These calculated values have been blurred a little, so none is exact.

In the case of MoSTe on MoS2 (remark: this method failed a lab check: barrier for holes), the valence band offset E_v(MoS₂) − E_v(MoSTe) from approximate r²SCAN+rVV10 with HSE06 band edges is -1.52 eV.
The approximate HSE06+SOC result for the conduction band offset E_c(GaSb) − E_c(GaAs₀.₁₈₇₅Sb₀.₈₁₂₅) of GaAs0.1875Sb0.8125/GaSb on GaSb(110) is about 0.49 eV.
For reference, the approximate r²SCAN+rVV10 with HSE06 band edges n-type Schottky barrier for the TiW(100) [bcc (100)]/BiF₃(010) contact (remark: this method failed a lab check: a barrier's change between two metals on one substrate) is about 1.2 eV.
The approximate r²SCAN (VASP, relaxed) segregation energy E_seg from the bulk for the B-for-Si substitution on the amorphous side of the Ti₀.₃₃(Si,Ge)0.67/Si₀.₅Ge₀.₅ junction (sample 3, site 10, local environment: 5 Ti, 2 Ge, 2 Si) is -0.2 eV.
In the approximate r2SCAN description of the In–S complex (In_Ga–S_O) in monoclinic Ga₂O₃, the metastable ε(2+/+) − E_v is 1.34 eV.
Going by approximate r²SCAN+rVV10 with HSE06 band edges, the valence band offset E_v(PbFI) − E_v(YOI) for YOI on PbFI (remark: this method failed a lab check: barrier for holes) should be -0.32 eV.
What does approximate HSE06 give for the energy to transfer the dopant from the In₀.₅Al₀.₅As interior to the interface of Si substituting for Al, Ga or In at the In₀.₅Al₀.₅As/In₀.₅Ga₀.₅As(001) interface (1.44·10¹⁴ at./cm²)? about -0.2 eV.
With approximate r2SCAN, the work of adhesion W_ad for rigid separation for a film of crystalline AgAl on Al₂O₃, interfacial oxygen 2 nm⁻² (remark: a learned potential made the glass) is about 2.24 J m-2.
Our approximate PBE0 estimate of the E_b (Si_Y⁺ + V_Y⁰ ⇌ (Si_Y-V_Y)⁺, energy cost of separating the pair) for the Si–vacancy complex (Si_Y–V_Y) in cubic Y₂O₃ (remark: the host may rearrange around Si_Y–v_Y(+1)) is about 1.90 eV.
Using approximate HSE06, we find that the energy to transfer the dopant from the GaAs interior to the interface for H_i at the Al₀.₅Ga₀.₅As/GaAs(001) heterointerface (1.56·10¹⁴ at./cm²) is about -0.04 eV.
Approximate HSE06 | interstitial Mn (Mnᵢ) diffusion in θ-Al₂O₃ (C2/m, q=+2, unpaired electrons: 5) | [0 1 0] migration barrier | 0.83 eV
